crystal & symmetry & system & theory & surface energy σ [J/m²] \\
\hline
(101̄2) Ge1 Hf2 O6 surface & P3̄1m & - & ML-r2SCAN+U+rVV10 & 1.33 \\
(0001) N5 Re4 V3 surface & P6̄m2 & - & ML-r2SCAN & 1.66 \\
(011) Am2 Cl12 Fr2 Nb1 Tl1 surface & P1̄ & - & ML-r2SCAN+rVV10 & 0.22 \\
(110) Ba4 P2 S1 surface & I4̄2d & - & ML-r2SCAN & 0.60 \\
(103) Co3 Ta1 Ti2 surface & Imma & - & ML-r2SCAN & 2.62 \\
La6CoIr2 & P21/c & (001) surface & ML-r2SCAN & 0.72 \\
(100) Au3 Ca1 Cu4 O12 surface & Im3̄ & - & ML-r2SCAN & 1.31 \\
(101̄) N6 Sm1 Zr5 surface & C2/m & - & ML-r2SCAN & 1.45 \\
(211) antimony arsenide surface & Pbam & - & ML-r2SCAN & 0.22 \\
(111̄) Na6 Sc1 Sr2 surface & C2/m & - & ML-r2SCAN+rVV10 & 0.35 \\
(010) Ca1 Ni1 O6 Sr1 W1 surface & Pc & - & ML-r2SCAN+U & 1.17 \\
(101̄2) Fe3 Ge1 Ta2 surface & P6₃/mmc & - & ML-r2SCAN & 2.68 \\